These calculated values have been blurred a little, so none is exact

approximate DFT-HSE06 run on 4H-SiC, complex formed by a vacancy on the Si sublattice and Ti incorporated on the Si sublattice (remark: Ti_Si–v_Si(-1) can rearrange into a lower defect; Ti_Si–v_Si can rearrange into a lower defect) finished: charge-state transition level (-/2-) referenced to the VBM = 2.42 eV
approximate DFT-HSE06 run on baddeleyite (ZrO2), complex formed by N incorporated on the O sublattice and Cl incorporated on the O sublattice (remark: Cl_O–N_O(+6) may not be converged; Cl_O–N_O(+5) may not be converged) finished: charge-state transition level (6+/5+) referenced to the VBM = 1.3 eV